Source of all values: a machine-learned model estimating the named method's output, not calculations or measurements. Some random noise has been added.

The ML-predicted DFT (r2SCAN) value of the work of separation (relaxed separated slabs minus the joined interface, per unit area, with the impurity on its preferred side) for the Au(111)/rock salt-structured TiN(001) boundary decorated with C at an areal density of 13.4 nm^-2 (remark: not checked against measurements) is 0.00 J/m2.
The relaxed interfacial work of separation obtained with ML-predicted DFT (r2SCAN) for W(110) on molybdenum disilicide-structured WSi2(110) with Mg at 12.0 atoms per nm² between them (remark: not checked against measurements) is 2.49 J/m2.
When the interface between Hf(0001) and HfO2(111) (baddeleyite type) containing H impurities at 5.5e14 cm⁻² (remark: not checked against measurements) is treated with ML-predicted DFT (r2SCAN), the interfacial work of separation is about 1.26 J/m2.
Modelling the interface between Re(0001) and wurtzite-structured ZnO(10-10) containing 7.0 S atoms per square nanometre (remark: this method failed a lab check: a work of adhesion's change between two substrates) with ML-predicted r2SCAN+rVV10, one finds that the work of separation after relaxation is 0.55 J/m2.
The ML-predicted r2SCAN+rVV10 data give the film-substrate work of separation (including relaxation, with the impurity remaining on the surface where it is more stable) for rock salt-structured VC(110) coated with Cr(110), with Mg impurities at 9.6e14 cm⁻² at the boundary (remark: this method has passed no lab check, and failed one on pairs that react) as 2.29 J/m2.
Checked the ML-predicted DFT (r2SCAN) work of separation after relaxation for the Ti(0001)/rutile-structured ZnF2(100) interface after the addition of 13.7 atoms/nm² of H (remark: not checked against measurements) and got 1.27 J/m2.
The ML-predicted r2SCAN+rVV10 prediction for the work of separation (relaxed, with the impurity staying on whichever surface gives the lower energy) of Pb(001) in contact with molybdenum disilicide-structured WSi2(110) across an interface containing O impurities at 2.1e14 cm⁻² (remark: this method has passed no lab check, and failed one on pairs that react) is 1.2 J/m2.
For Nb(110) bonded to β-YF3-structured YF3(010) with 3.6 atoms of S per square nanometre in between (remark: not checked against measurements), we find the ML-predicted DFT (r2SCAN) relaxed work of separation to be 0.4 J/m2.
As for In(101) in contact with rock salt-structured NaF(001) across an interface containing 7.0e14 atoms/cm² of Al (remark: this method failed a lab check: a work of adhesion's change between two substrates), the film-substrate work of separation (including relaxation, with the impurity remaining on the surface where it is more stable) with ML-predicted r2SCAN+rVV10 comes out at 0.6 J/m2.
Turning to a film of In(101) on anti-anatase-structured Mo2N(100) with 3.0e14 S atoms per square centimetre at the interface (remark: this method has passed no lab check, and failed one on pairs that react), the ML-predicted r2SCAN+rVV10 relaxed separation work (lower of the values for leaving the impurity on the film or on the substrate) amounts to 0.85 J/m2.
For a system consisting of Nb(110) on ZrO2(101) (tetragonal zirconia type) with H at a dose of 4.4e14 cm^-2 trapped beneath the film (remark: not checked against measurements), the ML-predicted DFT (r2SCAN) work of separation after relaxation is about 1.37 J/m2.
ML-predicted DFT (r2SCAN) puts the film-substrate work of separation (including relaxation, with the impurity remaining on the surface where it is more stable) for the Cu(111)/ZrO2(101) (tetragonal zirconia type) interface after the addition of H at a dose of 6.6e14 cm^-2 (remark: not checked against measurements) at about 0.7 J/m2.
In ML-predicted r2SCAN+rVV10, the relaxed work of separation (impurity left on the energetically preferred surface) associated with Sn(100) deposited over C impurities at 7.2e14 cm⁻² on rock salt-structured NbN(001) (remark: this method has passed no lab check, and failed one on pairs that react) is about 0.8 J/m2.
